Machine-learning estimates, not calculations

formula & functional & remark & result \\
\hline
La(001)–VC(001) (rock salt type) interface & ML-estimated r²SCAN+rVV10 & this method has passed no lab check, and failed one on pairs that react & interface separation energy 2.34 J m-2 \\
Imm2 Cu$_{2}$GeTe$_{3}$(101) on a P6$_{3}$mc ZnS(10$\bar{1}$0) substrate & ML-estimated r²SCAN+rVV10 & this method failed a lab check: work of separation & work of separation per unit area 0.55 J m-2 \\
Pm$\bar{3}$m ScPt(110) on a P4$_{1}$2$_{1}$2 MgAs$_{4}$(100) substrate & ML-estimated r²SCAN+rVV10 & this method failed a lab check: work of separation & work of separation per unit area 1.51 J m-2 \\
Fm-3m Ag(111) on C2/c ZnSiO3(100) & ML-estimated r²SCAN+rVV10 & this method failed a lab check: work of separation & work of separation per unit area 1.01 J m-2 \\
R$\bar{3}$ SbI$_{3}$(0001) on a Fm$\bar{3}$m CaF$_{2}$(111) substrate & ML-estimated r²SCAN+rVV10 & - & work of separation per unit area 0.2 J m-2 \\
BaSnF6(10-10) on top of SrN2O6(100) & ML-estimated r²SCAN+rVV10 & - & work of separation per unit area 0.58 J m-2 \\
4H SiC(0001)B on a Fm$\bar{3}$m Cs$_{2}$GeF$_{6}$(111) substrate & ML-estimated r²SCAN+rVV10 & - & work of separation per unit area 0.78 J m-2 \\
Fm$\bar{3}$m DyH$_{2}$(111) on a R$\bar{3}$m RbLuS$_{2}$(10$\bar{1}$4) substrate & ML-estimated r²SCAN+rVV10 & this method failed a lab check: work of separation & work of separation per unit area 0.67 J m-2 \\